Neural-network predictions (not first-principles results).

Crystal & Symmetry & Method & Interband contribution to ε$_{2}$ at 2 eV \\
\hline
ordered Ba$_{0.5}$Ca$_{0.5}$Nb$_{4}$Co & P3, No. 143 & ML-r2SCAN & 24.3 \\
Sc6Al3Ga2CuAg8Au4 & R-3m & ML-r2SCAN & 13.5 \\
pentatantalum trisilicide (Ta$_{5}$Si$_{3}$) & P6$_{3}$/mcm, No. 193 & ML-r2SCAN & 25.6 \\
Sr-Sc-Al-Ag compound SrSc$_{5}$Al$_{10}$Ag$_{2}$ & P1, No. 1 & ML-r2SCAN & 21.5 \\
ruthenium monosilicide (RuSi) & C2/m, No. 12 & ML-r2SCAN & 14.9 \\
Y-Al-Pd-Ru compound Y$_{3}$Al$_{2}$Pd$_{4}$Ru$_{3}$ & P1, No. 1 & ML-r2SCAN & 20.8 \\
Ti-Li-Zn-Al compound TiLiZnAl & F-43m, No. 216 & ML-r2SCAN & 16.7 \\
Nb-Ru-Ga compound Nb$_{5}$Ru$_{4}$Ga & P4/mmm, No. 123 & ML-r2SCAN & 30.7 \\